compound & symmetry & theory & result \\
\hline
CoNi3O4 & Pmn2_1 & ML-r²SCAN+U & maximum atomic magnetic moment μ_max 2.4 μ_B \\
PbTi2O5 & C2/c & ML-r²SCAN+U & bulk/shear modulus ratio 2.0 \\
OS & P1 & ML-r²SCAN+rVV10 & Debye sound velocity vD 2.1 km/s \\
SnBi4Si5O18 & Pm & ML-DD-r²SCANH with spin-orbit coupling & DD-r²SCANH direct–fundamental gap difference Eg,dir − Eg 0.10 eV \\
RbKZn2P2 & P-3m1 & ML-r²SCAN with spin–orbit coupling & spin-orbit-induced spin splitting in the valence band 0.0 meV \\
K3Eu(PO4)2 & P-3m1 & ML-r2SCAN meta-GGA & ab-plane hole mass 7 m₀ \\
RbOTe & Pmma & ML-r²SCAN+rVV10 & F_vib(1000 K) -454 meV per atom \\
AlAg6Ba2Si & Immm & ML-r2SCAN meta-GGA & Im ε_inter at ħω = 0.75 eV 38 \\
Ru2Ni7La3 & R-3m & ML-r2SCAN meta-GGA & absolute spin polarisation at the Fermi level 13 % \\
Ga3Nb4Ta & I4/mcm & ML-r2SCAN meta-GGA & cell volume per atom 17 Å^3/atom \\
TaKRb2O4 & I-4 & ML-HSE06 hybrid DFT & estimated lowest direct bandgap 5.1 eV \\
Ti2Np3K3Se3O10 & P1 & ML-r²SCAN shifted to the HSE06 gap with spin–orbit coupling & RI at 589 nm (along c) 2.3 \\
RuOF2 & R-3 & ML-r²SCAN+U+rVV10 & maximum sphere-projected spin moment 0.9 μ_B \\
Os2PdO6 & Immm & ML-r2SCAN meta-GGA & absolute spin polarisation at the Fermi level 0 % \\
In3OCl7 & Pbcn & ML-r²SCAN+rVV10 shifted to the HSE06 gap & static electronic birefringence 0.03 \\
In4Au3CuLi2 & P-4m2 & ML-r2SCAN meta-GGA & (ρλ)_max (worst transport axis) 13 ×10⁻¹⁶ Ω m² \\